Estimated by a model fitted to DFT

1. α-Al2O3, Ge on Al's site next to Mo on Al's site: estimated HSE06 energy released by the reaction Ge_Al(-1) + Mo_Al(0) → Ge_Al–Mo_Al(-1) 0.44 eV
2. YF3, interstitial Sb atoms [+3], orthorhombic: ML-predicted HSE06 energy barrier for diffusion (excluding formation) 1.64 eV
3. β-Ga2O3 in C2/m, Mn_i-Mn_i complex: surrogate HSE06 pair binding energy for a Fermi level at mid-gap -0.76 eV
4. wurtzite GaN, Be interstitial directly beside Ba occupying one Ga site: ML-predicted HSE06 binding energy of the neutral pair 3.83 eV
5. C in Fd-3m, complex of Mg replacing a C atom and a Ti_C substitution: ML-predicted HSE06 (remark: shallow levels aren't counted) E(+1/0) − E_VBM 1.01 eV
6. baddeleyite-type HfO2, nearest-neighbor pair of a lithium atom at an interstitial site and a V_O vacancy: ML-HSE06 reaction energy gain for v_O(+2) + Li_i(+1) → v_O–Li_i(+3) -0.17 eV
7. CaF2, Ca-site Nb with an adjacent Ca vacancy in the +1 charge state, fluorite-type: ML-estimated r2SCAN migration barrier 2.92 eV
8. bulk 2H-WSe2, As_Se-Lu_W complex: surrogate HSE06 binding energy (positive if they attract) (As_Se(-1) + Lu_W(0) → As_Se–Lu_W(-1)) 0.17 eV
9. HfZrO4 in Pc, Si on Hf's site next to Te on O's site, an ordered alloy: surrogate HSE06 binding energy (positive if they attract) (Si_Hf(0) + Te_O(+4) → Si_Hf–Te_O(+4)) 2.82 eV
10. bixbyite Y2O3, C_Y-Hf_Y complex: ML-estimated HSE06 (remark: shallow levels aren't counted) distance of the +2/0 level below the conduction band 1.77 eV
11. c-BN, rhenium substituting for boron paired with silicon replacing a boron atom: surrogate HSE06 binding energy (positive if they attract) (between neutral defects) 1.99 eV
12. wurtzite BeO, interstitial C next to interstitial H: estimated HSE06 energy gain upon C_i(-2) + H_i(-1) → C_i–H_i(-3) -0.13 eV
13. B4 ZnO, Li on Zn's site next to Zn on O's site: ML-HSE06 charge-neutral pair binding energy 3.04 eV
14. zinc-blende AlAs in F-43m, As vacancy as a nearest neighbour of a single Li interstitial: surrogate HSE06 binding energy of the 0 complex 0.97 eV
15. 3C-GaP, complex of a single Hf atom replacing Ga and Se occupying one P site at nearest-neighbour separation: ML-predicted HSE06 pair binding energy (Hf_Ga(+1) + Se_P(+1) + 2 e⁻ → Hf_Ga–Se_P(0)) 0.02 eV
16. 4H-SiC, F substituting for C with the Y-on-C substitution as its nearest neighbour: estimated HSE06 (remark: shallow levels aren't counted) (0/-1) level measured from the valence band maximum 2.94 eV
17. litharge-type SnO, nearest-neighbor pair of silicon in place of one tin atom and copper in place of one tin atom: ML-estimated HSE06 (remark: shallow levels aren't counted) transition level above valence band (0/-1) 0.35 eV
18. diamond-cubic Ge in Fd-3m, interstitial F beside N at a Ge site: surrogate HSE06 binding energy (attraction positive) for N_Ge(+1) + F_i(-1) → N_Ge–F_i(0) 1.13 eV
19. GeO2 in P3121, P migration by the interstitial mechanism, α-quartz, charge +3: ML-estimated HSE06 diffusion barrier 1.65 eV
20. α-quartz SiO2 in P3221, B on Si's site next to interstitial vanadium (V, which isn't a vacancy): ML-predicted hybrid DFT (HSE06) pairing energy for neutral pair from neutral constituents (> 0 is attractive) 5.52 eV
21. diamond cubic Si in Fd-3m, Bi on Si's site next to interstitial Li: ML-HSE06 (remark: shallow levels aren't counted) energy of the +2/+1 transition above the valence band top 0.78 eV
22. wurtzite AlN in P63mc, V_Al-N_i complex: surrogate HSE06 (remark: shallow levels aren't counted) E(-2/-3) − E_VBM 4.39 eV
23. cubic CdTe, La_Cd-H_i pair: estimated HSE06 neutral-state association energy 0.98 eV
24. HfSiO4 in I41/amd, interstitially diffusing Ta in charge state +1, zircon-type: ML-estimated r2SCAN diffusion barrier 0.7 eV